{"compound": "cubic Au(111)/monoclinic Bi2Se3O10(100) junction, coincidence cell 3", "method": "ML-r²SCAN+rVV10", "remark": "this method failed a lab check", "ideal work of separation (W_sep) [J/m2]": 0.37}
{"compound": "AuAl2(111)–1L-InSe interface", "method": "ML-r²SCAN+rVV10 with HSE06 band edges", "remark": "this method failed a lab check", "Schottky barrier height for electrons [eV]": 0.19}
{"compound": "GaSe2", "space_group": "Pnnm", "system": "(010) surface", "method": "ML-r²SCAN+rVV10", "work function φ [eV]": 5.28}
{"compound": "hexagonal C", "space_group": "P6_3/mmc, No. 194", "system": "dilute Cu solute", "method": "ML-r²SCAN+rVV10", "solution enthalpy referenced to the pure solute element [eV]": 6.87}